crystal; space group; functional; result
LiAlO2; I41/amd, #141; ML-HSE06; optical index n 1.7
CaRhPtNi2; I-4m2, #119; ML-r²SCAN; absorptive part of the interband relative permittivity at 5 eV 5.4